Surrogate-model predictions for possibly hypothetical materials (not first-principles results)

Task: estimate the ML-r2SCAN+U and HSE06 result for Rb3MnCdAgF9 (P21/m).
Answer: εs 8.0

Task: estimate the ML-HSEsol result for Tl2SBr4 (I4/mmm, no. 139).
Answer: εs 17.3